Surrogate-model predictions

Q: What does estimated r2SCAN+rVV10 give for Im-3m V(110) on P63/mmc NiSb(10-11)?
A: The ideal work of separation (W$_{sep}$) is 3.68 J/m^2.

Q: What does estimated r2SCAN+rVV10 give for an In(001)/AgGaTe$_{2}$(101) junction (remark: this method failed a lab check: work of separation)?
A: The ideal work of separation (W$_{sep}$) is 0.72 J/m^2.

Q: What does estimated r2SCAN+rVV10 give for a NiTe$_{2}$(0001)/TlBiTe$_{2}$(10$\bar{1}$4) junction (remark: this method failed a lab check: work of separation)?
A: The ideal work of separation (W$_{sep}$) is 0.44 J/m^2.

Task: estimate the estimated r2SCAN+rVV10 result for a Cu$_{3}$Al(100)/Hf$_{2}$S(0001) junction.
Answer: ideal work of separation (W$_{sep}$) 3.7 J/m^2

Task: estimate the estimated r2SCAN+rVV10 result for a LuS(100)/Ag(110) junction.
Answer: ideal work of separation (W$_{sep}$) 1.41 J/m^2

Task: estimate the estimated r2SCAN+rVV10 result for Na(110) on BeAl$_{2}$O$_{4}$(100) (remark: this method failed a lab check: a work of adhesion's change between two substrates).
Answer: separation work 1.24 J/m^2

Task: estimate the estimated r2SCAN+rVV10 result for an AlSb(100)/CaS(100) junction.
Answer: ideal work of separation (W$_{sep}$) 0.54 J/m^2

Task: estimate the estimated r2SCAN+rVV10 result for a Cu$_{3}$Au(110)/Na(110) junction.
Answer: ideal work of separation (W$_{sep}$) 1.62 J/m^2

Task: estimate the estimated r2SCAN+rVV10 result for C2/m Pt3Si(110) on P4/mmm MnPt(110).
Answer: ideal work of separation (W$_{sep}$) 3.6 J/m^2

Task: estimate the estimated r2SCAN+rVV10 result for a TiSi(001)/TiGa$_{3}$(001) junction.
Answer: ideal work of separation (W$_{sep}$) 2.98 J/m^2

Q: What does estimated r2SCAN+rVV10 give for a KI(100)/cubic GaN(100) junction?
A: The ideal work of separation (W$_{sep}$) is 0.49 J/m^2.

Task: estimate the estimated r2SCAN+rVV10 result for an InBi(001)/Pd$_{3}$Te$_{2}$(010) junction.
Answer: ideal work of separation (W$_{sep}$) 0.88 J/m^2

Task: estimate the estimated r2SCAN+rVV10 result for Pm-3m LuMg(100) on Pnma NaMgF3(001) (remark: this method failed a lab check: work of separation).
Answer: ideal work of separation (W$_{sep}$) 1.01 J/m^2

Q: What does estimated r2SCAN+rVV10 give for Im-3m W(110) on Pnma GdGaO3(001) (remark: this method failed a lab check: work of separation)?
A: The ideal work of separation (W$_{sep}$) is 2.69 J/m^2.

Q: What does estimated r2SCAN+rVV10 give for a V$_{6}$C$_{5}$(0001)/Ti$_{2}$AlC(0001) junction?
A: The ideal work of separation (W$_{sep}$) is 6.03 J/m^2.

Q: What does estimated r2SCAN+rVV10 give for a BeO(11$\bar{2}$0)/BP(110) junction?
A: The ideal work of separation (W$_{sep}$) is 0.3 J/m^2.

Task: estimate the estimated r2SCAN+rVV10 result for an YIr$_{2}$(111)/V$_{5}$Si$_{3}$(101) junction.
Answer: ideal work of separation (W$_{sep}$) 4.41 J/m^2

Task: estimate the estimated r2SCAN+rVV10 result for a PdHg(101)/AgAlO$_{2}$(11$\bar{2}$0) junction (remark: this method failed a lab check: work of separation).
Answer: ideal work of separation (W$_{sep}$) 1.05 J/m^2

Q: What does estimated r2SCAN+rVV10 give for a δ-NbN(100)/FeAl$_{3}$Si$_{2}$(100) junction?
A: The ideal work of separation (W$_{sep}$) is 1.82 J/m^2.

Task: estimate the estimated r2SCAN+rVV10 result for an IrO$_{2}$(110)/Ni$_{3}$P(110) junction.
Answer: ideal work of separation (W$_{sep}$) 1.95 J/m^2

Q: What does estimated r2SCAN+rVV10 give for Pm-3m TmAu(100) on Fd-3m MgCu2(111)?
A: The ideal work of separation (W$_{sep}$) is 2.85 J/m^2.

Task: estimate the estimated r2SCAN+rVV10 result for a NbGa$_{3}$(112)/TaSb$_{2}$(10$\bar{1}$) junction.
Answer: ideal work of separation (W$_{sep}$) 1.44 J/m^2

Q: What does estimated r2SCAN+rVV10 give for an YZn(110)/ZnAl$_{2}$S$_{4}$(110) junction (remark: this method failed a lab check: work of separation)?
A: The ideal work of separation (W$_{sep}$) is 1.72 J/m^2.

Task: estimate the estimated r2SCAN+rVV10 result for CuPd(110) on ReB2(11−20) (rhenium diboride structure) (remark: this method has passed no lab check, and failed one on pairs that react).
Answer: separation work 4.3 J/m^2

Task: estimate the estimated r2SCAN+rVV10 result for a LaPd$_{3}$(100)/Cu$_{3}$Al(021) junction.
Answer: ideal work of separation (W$_{sep}$) 3.24 J/m^2

Task: estimate the estimated r2SCAN+rVV10 result for Ir(001) on ZnWO4(010) (wolframite structure) (remark: this method failed a lab check: a work of adhesion's change between two substrates).
Answer: separation work 1.13 J/m^2

Q: What does estimated r2SCAN+rVV10 give for a TiIr$_{3}$(100)/Ta$_{2}$B(001) junction?
A: The ideal work of separation (W$_{sep}$) is 6.18 J/m^2.

Q: What does estimated r2SCAN+rVV10 give for a Pd(110)/Sr$_{3}$Ti$_{2}$O$_{7}$(001) junction (remark: this method failed a lab check: work of separation)?
A: The ideal work of separation (W$_{sep}$) is 1.65 J/m^2.

Q: What does estimated r2SCAN+rVV10 give for Cmcm Y3Ge4(001) on R-3 CaSnO3(01-12) (remark: this method failed a lab check: work of separation)?
A: The ideal work of separation (W$_{sep}$) is 2.22 J/m^2.

Task: estimate the estimated r2SCAN+rVV10 result for an AlB$_{2}$(0001)/Na$_{2}$PtO$_{2}$(011) junction (remark: this method failed a lab check: work of separation).
Answer: ideal work of separation (W$_{sep}$) 0.9 J/m^2

Task: estimate the estimated r2SCAN+rVV10 result for Pm-3m ThRh3(110) on Pnma CaSnO3(100) (remark: this method failed a lab check: work of separation).
Answer: ideal work of separation (W$_{sep}$) 2.78 J/m^2

Q: What does estimated r2SCAN+rVV10 give for P42/nmc Nb4O5(201) on P63/mmc Zr(0001)?
A: The ideal work of separation (W$_{sep}$) is 3.38 J/m^2.